Values estimated by a neural network (not first-principles results):

Within ML-DFT (r2SCAN), Hf4CoSi (I422) is found to have a highest phonon frequency of 308 cm-1.

Within ML-DFT (r2SCAN), BaLaCu10 (Pmmm) is found to have a unscreened plasma energy of free electrons of 4.36 eV.

Within ML-DFT (r2SCAN), Sr2LaCuNiSnGe4 (P4mm) is found to have an interband ε2 (0.75 eV) of 34.4.

$\mathrm{V_{Cu}}$ in CuCoS$_{2}$ (R$\bar{3}$m, no. 166) was studied in ML-r2SCAN with HSE06 band edges (remark: further charges may be stable), where its transition level below conduction band (0/-1) equals 1.46 eV.